Rough figures, taken from calculations and perturbed at random.

In approximate HSE06 hybrid DFT, the trap depth E_c − E_t (4+/2+) associated with La on Zr's site next to N on O's site in HfZrO4 (Pc, an ordered alloy) (remark: La_Zr–N_O(+4) has rearranged away from the named sites; La_Zr–N_O(+4) may not be converged) is 4.15 eV.
The trap depth E_c − E_t (2+/+) for N on B's site next to Si on B's site in h-BN (P63/mmc), according to approximate HSE06 hybrid DFT, is 4.13 eV.
The trap depth E_c − E_t (−/2−) for Mg on Si's site next to Mg on Si's site in 4H-SiC (P63mc) (remark: Mg_Si–Mg_Si can rearrange into a lower defect), according to approximate HSE06 hybrid DFT, is about 2.1 eV.
The approximate HSE06 hybrid DFT prediction for the trap depth E_c − E_t (−/2−) of Ge on Zr's site next to Ta on Zr's site in monoclinic ZrO2 (P21/c) (remark: some electrons of Ge_Zr–Ta_Zr(-2) may be the host's own) is about 0.6 eV.
Here the trap depth E_c − E_t (0/−) for Hf-site Si next to Hf-site Y in o-HfO₂ (Pca2₁, #29) is given by approximate HSE06 hybrid DFT as 5.1 eV.
According to approximate HSE06 hybrid DFT, the trap depth E_c − E_t (0/−) for a H interstitial defect next to the O self-interstitial in alpha-quartz SiO₂ equals about 5.51 eV.
Here the trap depth E_c − E_t (0/−) for a substitutional Al atom next to a substitutional Se atom in diamond cubic Si (Fd3̄m, #227) (remark: at or just beyond a band edge in HSE06) is given by approximate HSE06 hybrid DFT as about 0.1 eV.
Approximate HSE06 hybrid DFT | S on O's site next to interstitial Cu in monoclinic HfO2 (P21/c) (remark: a level of S_O–Cu_i may be missing) | trap depth E_c − E_t (2+/+) | 4.0 eV
For Zr-site Al next to Zr-site Sr in monoclinic ZrO₂ (remark: the host may rearrange around Al_Zr–Sr_Zr(0); the host may rearrange around Al_Zr–Sr_Zr(-1)), the trap depth E_c − E_t (0/−) expected from approximate HSE06 hybrid DFT is 4.28 eV.
For C on the Si site next to a Si vacancy in 3C-SiC (remark: C_Si–v_Si can rearrange into a lower defect), we find the approximate HSE06 hybrid DFT trap depth E_c − E_t (0/−) to be about 0.3 eV.
The entry for C on the Si site next to C-site O in 4H-SiC records the approximate HSE06 hybrid DFT trap depth E_c − E_t (2+/+) as about 2.00 eV.
Evaluating the trap depth E_c − E_t (−/4−) for Ti-site Mg next to Ti-site Mg in anatase TiO₂ (I4₁/amd, #141) (remark: the host may rearrange around Mg_Ti–Mg_Ti(-1)) with approximate HSE06 hybrid DFT gives 1.86 eV.
